Estimated by a model fitted to DFT

Q: What does estimated HSE06 give for Sn replacing a Hf atom beside a Sc_Hf substitution in HfO2 (Pca21) (remark: shallow levels aren't counted)?
A: The transition level above valence band (-1/-3) is 4.77 eV.

Task: estimate the ML-estimated HSE06 result for Zr substituting for Si and the Li-on-Si substitution on neighbouring sites in alpha-quartz SiO2 (P3221) (remark: shallow levels aren't counted).
Answer: transition level above valence band (-1/-2) 4.46 eV

Q: What does ML-HSE06 give for substitutional W on the Hf site directly beside Sr occupying one Hf site in Hf0.5Zr0.5O2 in hafnia's polar orthorhombic form, with Hf and Zr in alternate (001) planes (remark: shallow levels aren't counted)?
A: The transition level for 0/-1 relative to the VBM is 3.45 eV.

Task: estimate the estimated HSE06 result for a single W atom replacing In as a nearest neighbour of one Ni atom in place of a host In atom in zinc-blende InP (remark: shallow levels aren't counted).
Answer: transition level for +2/+1 relative to the VBM 0.62 eV

Task: estimate the surrogate HSE06 result for Mo on Ga's site next to N on O's site in β-Ga2O3 (remark: shallow levels aren't counted).
Answer: transition level for +2/+1 relative to the VBM 2.23 eV

Q: What does ML-predicted HSE06 give for the Ge_Mo-V_Mo pair in molybdenite (MoS2) (P63/mmc) (remark: shallow levels aren't counted)?
A: The -2/-3 charge-state transition energy above the VBM is 1.23 eV.

Task: estimate the ML-predicted HSE06 result for substitutional H on the Si site directly beside the Ti_Si substitutional defect in 4H-SiC (P63mc) (remark: shallow levels aren't counted).
Answer: -1/-2 level relative to the VBM 1.68 eV

Q: What does estimated HSE06 give for the nearest-neighbour configuration of an interstitial Fe atom and Mn at an interstitial site in bixbyite In2O3 (remark: shallow levels aren't counted)?
A: The location of ε(+2/+1) above the valence band edge is 2.01 eV.

Q: What does surrogate HSE06 give for the Ca_In-Li_In pair in crystalline InGaZnO4, with Ga and Zn ordered in rows (remark: shallow levels aren't counted)?
A: The thermodynamic -2/-3 level above the valence band is 1.73 eV.

Task: estimate the ML-estimated HSE06 result for substitutional As on the O site as a nearest neighbour of substitutional Fe on the Al site in alpha-Al2O3 (R-3c) (remark: shallow levels aren't counted).
Answer: 0/-1 thermodynamic level (from VBM) 3.8 eV

Task: estimate the ML-HSE06 result for a complex of C occupying one O site and B on the Hf sublattice at nearest-neighbour separation in hafnon, HfSiO4 (remark: shallow levels aren't counted).
Answer: -3/-4 level relative to the VBM 7.2 eV

Q: What does ML-predicted HSE06 give for the nearest-neighbour configuration of one Hf atom in place of a host Al atom and a single Ag atom replacing Al in wurtzite AlN (remark: shallow levels aren't counted)?
A: The +1/0 level, VBM-referenced is 0.73 eV.